Within ML-HSEsol, chalcopyrite MgSnP2 (remark: without LO-TO splitting) is found to have a highest optical phonon frequency at Γ of 371 cm-1. Sb6TeIr2O15 (C2) was studied in ML-r²SCANh (remark: without LO-TO splitting), where its highest optical phonon frequency at Γ equals 788 cm-1. Within ML-DFT (r2SCAN), In6CoAl2 (P63/mmc) (remark: without LO-TO splitting) is found to have a highest optical phonon frequency at Γ of 298 cm-1. BaCaHgSbP (Cmc21) was studied in ML-r²SCAN+rVV10 (remark: without LO-TO splitting), where its highest optical phonon frequency at Γ equals 282 cm-1. MgBr2 (P42/mnm) was studied in ML-DFT (r2SCAN) (remark: without LO-TO splitting), where its highest optical phonon frequency at Γ equals 278 cm-1. Be2Ti3O8 (P31c) was studied in ML-r²SCANh (remark: without LO-TO splitting), where its highest optical phonon frequency at Γ equals 919 cm-1. C5H13ClN2O2 (P21) was studied in ML-r²SCAN+rVV10 (remark: without LO-TO splitting), where its highest optical phonon frequency at Γ equals 3508 cm-1. Within ML-DFT (r2SCAN), ZrVPO7 (C2/c) (remark: without LO-TO splitting) is found to have a highest optical phonon frequency at Γ of 1146 cm-1.